Output of a DFT surrogate for possibly hypothetical materials (not first-principles results):

- triclinic Ni3InAlO6 (space group #2), (100) surface plane, from the bulk band edges: ML-DFT-HSE06 E_vac − E_VBM 6.29 eV
- NaPbZrPS6 (space group R3m): ML-DFT-r2SCAN ε_∞ (r2SCAN) 6.22
- orthorhombic CaPtCu (space group #74): ML-DFT-r2SCAN formation energy per atom -0.66 eV atom⁻¹
- cubic NbMnFe4 (space group #216): ML-DFT-r2SCAN plasma frequency ω_p 3.34 eV
- melt-quenched amorphous Si19.9Ba13.5K8.9O57.7: ML-r2SCAN+rVV10 (remark: a learned potential made the glass) formation energy per atom -3.02 eV atom⁻¹
- tetragonal ThB4 (thorium tetraboride) (space group #127), (100) surface plane: an ML model of the study of adsorption in HSE06 (starting from r2SCAN's structures) energy of adsorption of CO from the Heyd–Scuseria–Ernzerhof (HSE06) functional -2.05 eV
- Mg(10-10) [P6_3/mmc]/AlInN2(010) [Pmc2_1] [wurtzite (10-10)] junction: ML-r2SCAN+rVV10 (remark: this method failed a lab check) ideal work of separation (W_sep) 2.25 J m-2
- cubic TiNiIrAl (space group #216): ML-DFT-r2SCAN shear modulus of elasticity 87 GPa